Every entry in this file is a machine-learned estimate of what the listed functional would return, not a calculated or measured result. Some random noise has been added.

We consider Sb$_{\mathrm{B}}$–Mg$_{\mathrm{B}}$ in hexagonal BN, for which the surrogate hybrid DFT (HSE06) pairing energy (positive = bound) for neutral pair from neutral constituents is 4.63 eV.
According to surrogate hybrid DFT (HSE06), the association energy for neutral defects (energy released on pairing) for interstitial chlorine adjacent to interstitial fluorine (Cl_i–F_i) in anatase O2Ti (I4_1/amd, no. 141) equals about 1.0 eV.
Surrogate hybrid DFT (HSE06) | the v(Ti)–Pt(Ti) complex in tetragonal SrTiO3 (I4/mcm, no. 140) | binding energy (positive if they attract) (between neutral defects) | about 0.4 eV
The table lists the surrogate hybrid DFT (HSE06) E_bind (positive if bound) for neutral defects for Sn on Hf's site next to interstitial vanadium in HfSiO4 (I41/amd) as 1.97 eV.
Within surrogate hybrid DFT (HSE06), the pair binding energy for 1L MoS2 containing an extra Co atom on the monolayer and an adsorbed S atom as nearest neighbours (remark: all defects neutral) comes to about 2.7 eV.
With exchange and correlation described by surrogate hybrid DFT (HSE06), the association energy (neutral defects, energy cost of separating the pair) for C on N's site next to Ti on B's site in BN (F-43m) is 4.2 eV.
Turning to a vacancy of W next to N on S's site in 2H-WS2 (P63/mmc), the surrogate hybrid DFT (HSE06) complex binding energy (positive means attraction) for neutral defects amounts to about 0.28 eV.
For reference, the surrogate hybrid DFT (HSE06) binding energy for neutral defects (positive if bound) for As on N's site next to interstitial Nb in h-BN (P63/mmc) is 0.9 eV.
We report the surrogate hybrid DFT (HSE06) pair binding energy (neutral defects, > 0 is attractive) for Cu_Si–Cl_i in 3C-silicon carbide (F-43m, no. 216) as 3.0 eV.
